Estimated by a model fitted to DFT

Compound & Symmetry & System & Theory & Remark & Result \\
\hline
wurtzite GaN & P63mc & nearest-neighbour pair of Be occupying one Ga site and an extra Cu atom between lattice sites & ML-HSE06 & shallow levels aren't counted & location of ε(+1/0) above the valence band edge 1.34 eV \\
β-Ga2O3 & - & nearest-neighbor pair of a Li atom at an interstitial site and substitutional Cu on the Ga sublattice & ML-HSE06 & - & binding energy (positive if they attract) (Fermi level at mid-gap) 0.89 eV \\
ZB GaAs & - & complex of carbon at an arsenic site and niobium substituting for gallium & surrogate HSE06 & shallow levels aren't counted & ε(+1/0) − E_V 0.7 eV \\
HfZrO4 & Pc & nearest-neighbour pair of N at an interstitial site and substitutional Sc on the Zr site, an ordered alloy & ML-HSE06 & - & binding energy for Sc_Zr(-1) + N_i(+1) → Sc_Zr–N_i(0) 0.43 eV \\
TiSi2 & - & Ni_Si–V_Si complex, C54 & ML-predicted r2SCAN & - & migration barrier 1.17 eV \\
α-Al2O3 & - & Ga in place of one O atom next to S substituting for O & ML-HSE06 & shallow levels aren't counted & +5/+3 transition level relative to the CBM (downward) 6.43 eV \\
SiGe, ordered as zinc blende (the real alloy is random) & - & nearest-neighbour configuration of one Pd atom in place of a host Si atom and C on the Ge sublattice & ML-HSE06 & shallow levels aren't counted & -1/-2 level relative to the VBM 1.04 eV \\
ZnS & - & +1 state of F_S–V_S pair, zinc-blende & surrogate HSE06 & - & activation energy for migration 2.66 eV \\
zinc-blende InP & F-43m & Li in place of one In atom beside substitutional Ga on the P sublattice & surrogate HSE06 & shallow levels aren't counted & transition level below conduction band (-1/-2) 0.03 eV \\
HfO2 & - & Si_i [+2], polar orthorhombic & estimated r2SCAN & - & migration enthalpy 1.74 eV \\
β-Si3N4 & - & Ca_Si-Re_Si complex & ML-HSE06 & - & defect-pair binding energy for Ca_Si(0) + Re_Si(+2) → Ca_Si–Re_Si(+2) 0.83 eV \\
zinc-blende GaP & - & H_i defect adjacent to Na occupying one Ga site & ML-HSE06 & - & neutral-state association energy 2.75 eV \\